Machine-learning estimates, not calculations

With ML-predicted r²SCAN+rVV10, we obtain for bcc V (110) covered by fluorite-type NiSi2 (111) an ideal work of separation (W_sep) of 3.91 J/m². Calculations on rhombohedral RbSmS2 (11-20) covered by cubic TaIr3 (100) with ML-predicted r²SCAN+rVV10 (remark: this method failed a lab check: work of separation) yield an ideal work of separation (W_sep) of 2.08 J/m². Calculations on P42/mnm TaO2(100) on Pnma ScAlO3(100) with ML-predicted r²SCAN+rVV10 (remark: this method failed a lab check: work of separation) yield an ideal work of separation (W_sep) of 2.16 J/m². With ML-predicted r²SCAN+rVV10, we obtain for tetragonal CoSn2 (110) covered by bcc W (110) an ideal work of separation (W_sep) of 3.27 J/m². With ML-predicted r²SCAN+rVV10, we obtain for orthorhombic YSi (111) covered by hexagonal PtSn (10-10) an ideal work of separation (W_sep) of 1.71 J/m². Calculations on chalcopyrite-type CuPN2 (110) covered by MAX-phase V2GaC (0001) with ML-predicted r²SCAN+rVV10 (remark: this method failed a lab check: work of separation) yield an ideal work of separation (W_sep) of 4.04 J/m². Calculations on CsCl-type ThTe (110) covered by CsCl-type YbPd (110) with ML-predicted r²SCAN+rVV10 yield an ideal work of separation (W_sep) of 1.8 J/m². Calculations on P63/mmc Be(10-10) on Fm-3m Al(111) with ML-predicted r²SCAN+rVV10 yield an ideal work of separation (W_sep) of 2.26 J/m².